Machine-learning estimates, not calculations

With estimated r2SCAN+rVV10, we obtain for a film of Ru₅Si₃ (010) [Pbam] on PaAs₂ (001) [P4/nmm] a work of separation of 2.9 J/m².
With estimated r2SCAN+rVV10, we obtain for a film of VB₂ (10-11) [P6/mmm] on Fe₃Al (100) [Fm-3m] a work of separation of 4.5 J/m².
With estimated r2SCAN+rVV10, we obtain for a film of BaTe (100) [Fm-3m] on InTaO₄ (010) [P2/c] a work of separation of 1.3 J/m².
Calculations on a film of HfO₂ (111) [Fm-3m] on GeTe (100) [Fm-3m] with estimated r2SCAN+rVV10 yield a work of separation of 0.4 J/m².
With estimated r2SCAN+rVV10, we obtain for a film of YIr₂ (111) [Fd-3m] on LaMg₂ (111) [Fd-3m] a work of separation of 3.3 J/m².
With estimated r2SCAN+rVV10, we obtain for a film of Nb₂B₃ (010) [Cmcm] on BaAu₂O₄ (100) [I4₁/a] (remark: this method failed a lab check: work of separation) a work of separation of 4.7 J/m².
Calculations on a film of AgScO₂ (01-12) [R-3m] on BaCu₂S₂ (100) [Pnma] with estimated r2SCAN+rVV10 yield a work of separation of 1.1 J/m².
Calculations on a film of AlF₃ (0001) [R-3c] on MgPdF₆ (0001) [R-3] with estimated r2SCAN+rVV10 yield a work of separation of 1.1 J/m².